Formula  Symmetry  Case  Functional  Remark  Result
monoclinic InTaO4  P2/c  In vacancy diffusion, ion charge: 3, path: the easiest  ML-r²SCAN on a learned potential's paths  -  migration barrier 2.39 eV
tetragonal Gd2PbO  P4/nmm  (001) slab  an ML model of the study of adsorption in HSE06+D4 (starting from r²SCAN's structures)  -  H adsorption energy (HSE06+D4) 0.12 eV
monoclinic LaAlN2  P2_1/c  -  ML-HSE06  -  high-frequency dielectric constant ε_∞ 5.91
SrSnO3/Y0.5Bi0.5ScO3 heterojunction, (001) orientation, at the in-plane lattice constant of BaTiO3  -  -  an ML model of a dielectric-dependent hybrid + SOC  this method failed a lab check  VBM of SrSnO3 relative to Y0.5Bi0.5ScO3 -1.68 eV